Values estimated by a neural network for materials that may not exist (not first-principles results)

Within ML-DFT-r2SCAN, the (210) surface of Cs2Po (Fm-3m) (from the bulk band edges) is found to have an ionization potential of 3.3 eV. CsRbBi2Mo2Se10 (P-1) was studied in ML-DFT-r2SCAN, where its mean linear thermal expansion at 300 K equals 23 ppm/K. CsNaCd3O4 (Cm) was studied in ML-DD-r²SCANH with spin-orbit coupling, where its estimated band gap equals 2.7 eV. non-crystalline silicon tantalum oxynitride (Ta/(Si+Ta) = 0.39, N/(N+O) = 0.12) was studied in an ML model of a learned potential, where its density equals 4.2 g/cm³. Within ML-r²SCAN+rVV10, MnCd₅GeS₈ (P6₁) (remark: without LO-TO splitting) is found to have a top optical phonon of 380 cm⁻¹. the (104) Ti₅W₃N₉ surface (P4mm) was studied in ML-DFT-r2SCAN, where its surface energy equals 1.8 J/m². Within ML-DFT-HSE06, Cs₆K₅Ag₄Cl₁₅ (Fmm2) is found to have an estimated band gap of 4.1 eV. the interface between FeCo₂Si and SiGe(110) was studied in ML-r²SCAN with HSE06 band edges (remark: this method failed a lab check), where its electron barrier equals 0.6 eV. Within ML-DFT-r2SCAN, SiGeH₆Se (R32) (for T = 300 K) is found to have an isotopically pure lattice thermal conductivity of 2.4 W/(m K). PdSn on GaN(000-1) was studied in ML-DFT-r2SCAN, where its interface energy equals 1.7 J/m². Within ML-DFT-r2SCAN, MnGa₂TeS₃ (P1) is found to have an electronic permittivity of 6.2. a La(001) coating on N-terminated Ta₂N(0001) was studied in ML-r²SCAN+rVV10 (remark: this method failed a lab check), where its work of separation equals 3.1 J/m². Within ML-r²SCAN+rVV10, Cs₂CdO₂ (C2/m) is found to have an energy of formation of -1.3 eV per atom. Within ML-DFT-r2SCAN, RbAg₃Te₂ (P-3m1) is found to have a mean lattice thermal conductivity with one isotope of each element at 300 K by the Boltzmann equation in r2SCAN of 0.4 W/(m K). non-crystalline Hf₀.₇₆Ba₀.₂₄O₁.₇₆ was studied in ML-r²SCAN+rVV10 (remark: a learned potential made the glass), where its Young's modulus equals 101 GPa. 6H SiC(0001)B on I-42d CuBSe2(110) was studied in ML-r²SCAN+rVV10 with HSE06 band edges, where its valence offset (film less substrate) equals -1.0 eV.